AlMo₃O₆ [P-1] by ML-r²SCAN -> lead of parallel spins over the best other order -39 meV per magnetic atom
Nb₄ZnCo [C2/c] by ML-r²SCAN -> Poisson ratio 0.33